A (01-12) slab of rhombohedral Sc2YWB4 (R-3m) was studied in ML-r2SCAN, where its E_surf equals 1.83 J m⁻². Within ML-PBEsol, a (0001) slab of trigonal Ba7In3Ga8Ag6 (P31m) is found to have an E_surf of 0.53 J m⁻². A (011) slab of orthorhombic SrNiGe2 (Cmcm) was studied in ML-r2SCAN, where its E_surf equals 0.89 J m⁻². A (001) slab of triclinic Cs10K2TiCa5Sn3S4 (P-1) was studied in ML-r²SCAN+rVV10, where its E_surf equals 0.17 J m⁻². A (100) slab of orthorhombic K2B4O5(OH)4 (Pbcn) was studied in ML-r2SCAN, where its E_surf equals 0.32 J m⁻². Within ML-r²SCAN+rVV10, the (010) surface of Cs3La2CeS6 (C2/m) is found to have an E_surf of 0.58 J m⁻². Within ML-r2SCAN, a (10-11) slab of rhombohedral Hf2VCr3 (R-3m) is found to have an E_surf of 2.49 J m⁻². Within ML-r2SCAN, a (100) slab of monoclinic MgPd2Ag (C2/c) is found to have an E_surf of 1.32 J m⁻². Within ML-r²SCAN+rVV10, a (010) slab of triclinic Zn2O2VF5 (P-1) is found to have an E_surf of 0.43 J m⁻². Within ML-r²SCAN+rVV10, a (130) slab of orthorhombic CsAgThTe3 (Cmcm) is found to have an E_surf of 0.41 J m⁻². Within ML-r2SCAN, a (001) slab of triclinic Na2SnSi2O7 (P-1) is found to have an E_surf of 1.06 J m⁻². Within ML-r2SCAN, the (103) surface of Fe2Pd9Sb (P4/mmm) is found to have an E_surf of 1.57 J m⁻². A (100) slab of triclinic CuSb2Cl12 (P-1) was studied in ML-r²SCAN+rVV10, where its E_surf equals 0.11 J m⁻². A (0001) slab of rhombohedral Tc4Os4CN (R-3m) was studied in ML-PBEsol, where its E_surf equals 2.12 J m⁻². A (112) slab of tetragonal TiNiZn6 (P4/mmm) was studied in ML-r2SCAN, where its E_surf equals 1.36 J m⁻². Within ML-r2SCAN, the (100) surface of NbNi2 (I4/mmm) is found to have an E_surf of 2.76 J m⁻². Within ML-r²SCAN+rVV10, a (001) slab of tetragonal Y4ThBi5 (I4/m) is found to have an E_surf of 0.69 J m⁻². A (001) slab of monoclinic Sr2La5In4Bi4 (Pm) was studied in ML-r2SCAN, where its E_surf equals 0.64 J m⁻². A (100) slab of tetragonal LiNb4O6 (P4/mmm) was studied in ML-r2SCAN, where its E_surf equals 1.26 J m⁻². A (301) slab of orthorhombic LiAl(CN2)2 (Pbcn) was studied in ML-r2SCAN, where its E_surf equals 0.62 J m⁻². Within ML-r2SCAN, a (10-11) slab of rhombohedral Rb2Mo2Ca3H12 (R-3) is found to have an E_surf of 0.36 J m⁻². Within ML-r2SCAN, a (110) slab of tetragonal AgLiZnGeTe4 (I-4) is found to have an E_surf of 0.38 J m⁻². The (041) surface of MnB (Cmcm) was studied in ML-r2SCAN, where its E_surf equals 2.78 J m⁻². Within ML-r²SCAN+rVV10, a (001) slab of triclinic BaZn3TeSe3 (P-1) is found to have an E_surf of 0.48 J m⁻². A (001) slab of orthorhombic GaBiSe3 (Pnma) was studied in ML-r²SCAN+rVV10, where its E_surf equals 0.20 J m⁻². Within ML-vdW-DF-cx, the (001) surface of Y2Te5 (Cmcm) is found to have an E_surf of 0.19 J m⁻². Within ML-r2SCAN, a (010) slab of orthorhombic Sc3InTa2N6 (Cmcm) is found to have an E_surf of 0.51 J m⁻². Within ML-r²SCAN+rVV10, the (011) surface of Cd2SnGe9Se12 (Pbca) is found to have an E_surf of 0.37 J m⁻². A (210) slab of cubic Nb2V3Co21B10 (Fm-3m) was studied in ML-r2SCAN, where its E_surf equals 3.04 J m⁻². Within ML-r2SCAN, a (201) slab of tetragonal LaZn2Ge (P4/mmm) is found to have an E_surf of 0.75 J m⁻². Within ML-PBEsol, a (010) slab of monoclinic La6CO3N2 (C2/m) is found to have an E_surf of 0.89 J m⁻². Within ML-r²SCAN+rVV10, a (210) slab of cubic Ca3LaP3 (P2_13) is found to have an E_surf of 1.13 J m⁻².